Surrogate-model predictions

We ran ML-predicted HSE06 on B on C's site next to Ga on C's site in 3C-SiC (F-43m) and found that its pair binding energy (positive if bound) for Fermi level at the conduction band minimum is -0.43 eV.

We ran ML-predicted HSE06 on the (Ag_Al–Co_i) defect complex in theta-aluminum oxide (remark: shallow levels aren't counted) and found that its acceptor ionization energy (0/−) is 3.65 eV.

We ran ML-estimated HSE06 on As on S's site next to Ti on W's site in 2H-WS2 (P63/mmc) and found that its pair binding energy (positive if bound) for neutral defects is 0.34 eV.

We ran ML-predicted HSE06 on the (C_B–I_N) defect complex in h-boron nitride (P63/mmc, hexagonal) (remark: shallow levels aren't counted) and found that its (+/0) donor level above the valence band is 4.55 eV.

When the (Ge_Ga–Si_N) defect complex in wurtzite gallium(III) nitride is calculated with ML-HSE06, the pair binding energy (positive if bound) for Ge_Ga^+ + Si_N^0 → (Ge_Ga–Si_N)^+ is 0.49 eV.

We ran estimated HSE06 on the (F_As–Si_Al) defect complex in zinc blende aluminum arsenide (F-43m, cubic) and found that its pair binding energy (positive if bound) for F_As^+ + Si_Al^+ → (F_As–Si_Al)^2+ is 0.09 eV.

When Mo on Ti's site next to Sc on Ti's site in tetragonal SrTiO3 (I4/mcm) is calculated with ML-HSE06 (remark: shallow levels aren't counted), the acceptor ionization energy (0/−) is 3.15 eV.

We ran estimated HSE06 on the (Mo_Ga–V_Ga) defect complex in zinc blende gallium antimonide (F-43m, cubic) and found that its pair binding energy (positive if bound) for Mo_Ga^+ + V_Ga^2- → (Mo_Ga–V_Ga)^- is 0.53 eV.

When a N dopant on an O site complexed with a vanadium interstitial defect in monoclinic zirconium dioxide (P21/c, monoclinic) is calculated with estimated HSE06, the pair binding energy (positive if bound) for N_O^- + vanadium_i^3+ → (N_O–vanadium_i)^2+ is 1.53 eV.

We ran ML-HSE06 on Re on Hf's site next to Ti on Hf's site in HfO2 (Pca21) and found that its pair binding energy (positive if bound) for Re_Hf^5- + Ti_Hf^2- → (Re_Hf–Ti_Hf)^7- is -1.19 eV.

When the (V_Y–Cl_i) defect complex in cubic yttria is calculated with ML-predicted HSE06, the pair binding energy (positive if bound) for Fermi level in the middle of the gap is 1.74 eV.

We ran surrogate HSE06 on the (Bi_C–V_C) defect complex in cubic diamond (carbon) and found that its pair binding energy (positive if bound) for Bi_C^+ + V_C^0 → (Bi_C–V_C)^+ is 8.95 eV.

When Ni migration by the vacancy mechanism in TiO2 (P42/mnm) (rutile, on Ti's site, paired with a vacancy of Ti, charge +2) is calculated with ML-estimated HSE06, the migration barrier is 1.95 eV.

When Nb hopping between interstitial positions in zinc sulphide (F-43m, cubic) (zinc-blende, q=+5) is calculated with ML-predicted r2SCAN, the migration barrier is 1.99 eV.

We ran surrogate HSE06 on a Bi substitutional complexed with a vanadium interstitial defect in diamond-cubic germanium (Fd-3m, cubic) (remark: shallow levels aren't counted) and found that its (2+/+) double donor level above the valence band is 0.35 eV.

We ran estimated HSE06 on Ru migration by the interstitial mechanism in BAs (F-43m) (zinc-blende, charge 0) and found that its migration barrier is 1.85 eV.